At the ML-r2SCAN with HSE06's shift level, amorphous Ge41Te38Se21 (remark: a learned potential made the glass; this method failed a lab check) shows a predicted Tauc gap of 0.6 eV.
At the ML-HSE level, Y2O3-MgO glass (33.3 mol% Y2O3, balance MgO) (remark: a learned potential made the glass) shows a predicted gap with tail states of 4.6 eV.
According to ML-r²SCAN, the (131) orthorhombic Cr6YSi6 surface (Amm2, no. 38) has a work function of 4.1 eV.
At the ML-HSE level, trigonal PdCs2N2 (P-3m1, no. 164) shows an electronic permittivity of 5.0.